# Surrogate-model predictions for real and hypothetical materials (not first-principles results)

Mg2In2NiSb4O15 in P21212, no. 18 by ML-r2SCAN+U (remark: without LO-TO splitting) -> highest Γ-point phonon frequency 760 cm^-1
crystalline Hf3Al in contact with a-SiO2 by ML-r2SCAN meta-GGA (remark: a learned potential made the glass; this method failed a lab check) -> Φm,eff 3.7 eV
glassy Ti0.52Si0.42Na0.06O1.91 by ML-r2SCAN+rVV10 (remark: a learned potential made the glass) -> mass per unit volume 3.0 g/cm³
hexagonal TiB2 (10-12) on orthorhombic CuSbS2 (001) by ML-r2SCAN+rVV10 (remark: this method failed a lab check) -> work of separation (WoS) 2.8 J/m^2
amorphous Zr45Ta46Hf9 oxide by ML-r2SCAN+rVV10 (remark: a learned potential made the glass) -> mass per unit volume 7.0 g/cm³
ScCrCo6SnAu3 in R-3m by ML-r2SCAN meta-GGA -> incompressibility 140 GPa
Sm2ZnRh in R3m, (0001) surface by ML-RPBE -> E_ads of CO (RPBE) -1.3 eV
amorphous Sb22Te37Si41 by ML-r2SCAN+rVV10 (remark: a learned potential made the glass) -> mass per unit volume 4.6 g/cm³